- Be3 S1 Se2 (space group Cmc21), temperature: 300: ML-r2SCAN κL (avg., isotopically pure, 300 K, r2SCAN-BTE) 58 W/m-K
- Cr1 O6 Sb1 Th1 (space group P-31c), (10-10) face: ML-r2SCAN+U surface formation energy 1.49 J m⁻²